# Approximate values from a learned model for real and hypothetical materials

Sr6ScGa(BO3)6(11-23) slab [R-3], from the bulk band edges by ML-r2SCAN → ionization potential 6.37 eV
Y2(SO4)3(01-12) slab [R-3c], from the bulk band edges by ML-HSE06 → ionization potential 9.26 eV
Fe3(BO3)2(021) slab [Pnnm], from the bulk band edges by ML-HSE06 → ionization potential 5.31 eV
MgB3O5(OH) [Pna21], (100) surface plane, from the bulk band edges by ML-r2SCAN → ionization potential 7.98 eV
Gd3ScV4O16 [P-3], (3-2-11) surface, from the bulk band edges by ML-HSE06 → ionization potential 8.63 eV
ordered BeTe0.6S0.4(100) slab [I-4m2], from the bulk band edges by ML-HSE06 → ionization potential 5.76 eV
ordered Ba0.25Ca0.75S(112) slab [P4/mmm], from the bulk band edges by ML-HSE06 → ionization potential 5.01 eV
La2Ti2O7(11-1) slab [C2/m], from the bulk band edges by ML-HSE06 → ionization potential 7.31 eV
Ca3PBr3(310) slab [I4132], from the bulk band edges by ML-r2SCAN+rVV10 → ionization potential 4.76 eV
Ge5S6(11-2) slab [C2/m], from the bulk band edges by ML-r2SCAN+rVV10 → ionization potential 5.24 eV
RuV2O5 [P1], (101) surface, from the bulk band edges by ML-HSE06 → ionization potential 5.52 eV
Mn2Sb3O9 [P21], (10-1) surface, from the bulk band edges by ML-HSE06 → ionization potential 6.18 eV
Y2NF3(113) slab [P-4m2], from the bulk band edges by ML-HSE06 → ionization potential 4.99 eV
Cs4NiPtAs4(131) slab [C2/m], from the bulk band edges by ML-HSE06 → ionization potential 2.90 eV
C12H6Br2Cu2FeN8(001) slab [C2/c], from the bulk band edges by ML-r2SCAN+rVV10 → ionization potential 4.95 eV
BeSnO3(0001) slab [R-3], from the bulk band edges by ML-HSE06 → ionization potential 8.01 eV